# Neural-network predictions for real and hypothetical materials (not first-principles results)

| crystal | space group | functional | estimated bandgap [eV] |
|---|---|---|---|
| SiMgTe₂ | R3̄m | ML-HSE06 | 0.3 |